compound; space group; method; result
Ba3CoRu2Mg9; Cmcm; ML-r²SCAN+U; zero point energy 29.7 meV/atom
Y5LaSe6; Pmmm; ML-r²SCAN; Poisson ratio 0.310
NiMn3Co4; I4/mmm; ML-r²SCAN; least unscreened plasma energy over polarisations 3.94 eV
K6AsPS6O2; P-1; ML-r²SCAN; universal anisotropy index 0.49
cubic Laves phase LaIr2; -; ML-r²SCAN; interband ε2 (5 eV) 9.9
KGaAsH; P6_3/mmc; ML-r²SCAN+rVV10 shifted to the HSE06 gap; refractive index at 589 nm (across c) 3.23
Ca5Au2Sn; I4/mcm; ML-r²SCAN; interband ε2 (0.75 eV) 34.5
CsSeHfN; Pnma; ML-r²SCAN+rVV10; estimated least direct gap 2.31 eV
ScHf2Rh4Zn; R-3m; ML-r²SCAN; interband ε2 (2 eV) 11.9
Cd4Ga6Hg4Te12Se5; C2; ML-r²SCAN+rVV10 shifted to the HSE06 gap; refractive index at long wavelengths 2.95
Be5OS4; R3m; ML-r²SCAN+rVV10; Young's modulus 207 GPa
Hf2NbC3; Pnma; ML-r²SCAN; mean interband ε2 from 800 to 2500 nm 14.0